compound; method; remark; predicted optical band gap Eg from the Tauc plot [eV]
non-crystalline 75.3HfO₂-21.6GeO₂-3.1In₂O₃ (mol%); ML-r2SCAN with HSE06's shift; "a learned potential made the glass; this method failed a lab check"; 5.07
non-crystalline 32.9Ta₂O₅-60.1BaO-7La₂O₃ (mol%); ML-r2SCAN with HSE06's shift; "a learned potential made the glass; this method failed a lab check"; 5.26
amorphous Si53Ge24Cu23 oxide; ML-r2SCAN with HSE06's shift; "a learned potential made the glass; this method failed a lab check"; 4.77
non-crystalline Al₀.₃₇B₀.₂₆Si₀.₂Mg₀.₁₇O₀.₄₁₃N₀.₇₃₅; ML-r2SCAN with HSE06's shift; "a learned potential made the glass; this method failed a lab check"; 4.56
non-crystalline 63SiO₂-28CaO-9MgO (mol%); ML-r2SCAN with HSE06's shift; "a learned potential made the glass; this method failed a lab check"; 6.51
non-crystalline 62B₂O₃-23Sc₂O₃-15P₂O₅ (mol%); ML-r2SCAN with HSE06's shift; "a learned potential made the glass; this method failed a lab check"; 6.43
non-crystalline Si₀.₆₁Mg₀.₃₉O₀.₃₇₁N₀.₈₂₆; ML-r2SCAN with HSE06's shift; "a learned potential made the glass; this method failed a lab check"; 4.61
non-crystalline Al₀.₇W₀.₃O₁.₄₉₂N₀.₃₀₆; ML-r2SCAN with HSE06's shift; "a learned potential made the glass; this method failed a lab check"; 3.86